Machine-learning estimates for real and hypothetical materials.

Task: estimate the ML-HSE06 result for monoclinic K$_2$Si$_3$Pd$_3$Rh (space group #12).
Answer: predicted energy band gap 0.00 eV

Q: What does ML-r2SCAN+D3 give for As$_{20}$Ge$_{19}$Si$_{24}$Te$_{22}$Se$_{15}$ glass (remark: a learned potential made the glass)?
A: The predicted bandgap without tail states is 1.30 eV.

Task: estimate the ML-r2SCAN with HSE06 band edges result for Si on N's site in Ca(N3)2 (space group Fddd) (remark: further charges may be stable).
Answer: (-1/0) defect level above the top of the valence band 2.58 eV

Q: What does ML-r2SCAN+rVV10 give for amorphous Hf81Ge19 oxide (remark: a learned potential made the glass)?
A: The formation energy E$_f$ is -3.34 eV/atom.

Task: estimate the ML-r²SCAN result for the cadmium–gold anti-site defect pair in tetragonal MnAuCd (space group #107) (charge: 0).
Answer: formation energy of a close antisite pair 0.27 eV

Q: What does ML-rev-vdW-DF2 give for monoclinic VIn$_3$Ga$_2$CuN$_7$ (space group #14)?
A: The formation enthalpy is -0.24 eV/atom.

Task: estimate the ML-r²SCAN result for a (01-15) slab of rhombohedral V$_3$Ga$_6$S$_9$O$_7$ (space group #167).
Answer: surface formation energy 0.43 J m⁻²

Q: What does ML-r2SCAN+U give for a neutral Li vacancy in Cs4TlLiFe2F12 (space group R-3m) (Li-rich)?
A: The defect formation enthalpy ΔH$_f$ is 5.48 eV.

Task: estimate the ML-r²SCAN result for monoclinic RhSiHfP (space group #4).
Answer: formation enthalpy -0.96 eV/atom

Q: What does ML-r2SCAN+rVV10 with HSE06 band edges give for the I-42m Cu$_2$HgGeS$_4$(001)/P2$_1$/m ZrS$_3$(001) interface?
A: The VBM of the film relative to the substrate is 1.31 eV.

Q: What does ML-r2SCAN+rVV10 give for amorphous Hf62Zr17Al12La9 oxide (remark: a learned potential made the glass)?
A: The formation energy E$_f$ is -3.69 eV/atom.

Task: estimate the ML-r2SCAN+rVV10 result for monoclinic GdBi$_3$O$_6$ (space group #8).
Answer: predicted energy band gap 2.31 eV

Task: estimate the ML-HSEsol result for HgZn15Be16Te32 (space group I-4m2).
Answer: predicted energy band gap 2.43 eV

Q: What does ML-r2SCAN with HSE06 band edges give for Ag vacancy in Ag2MnGeS4 (space group Pmn21) (remark: further charges may be stable)?
A: The (-1/0) defect level above the top of the valence band is 0.16 eV.

Q: What does ML-HSE06 give for monoclinic Bi$_3$SnNbO$_9$ (space group #4)?
A: The predicted energy band gap is 3.97 eV.

Task: estimate the ML-r²SCAN result for Mn2Pd4SnSb (space group Pmmm).
Answer: formation enthalpy -0.45 eV/atom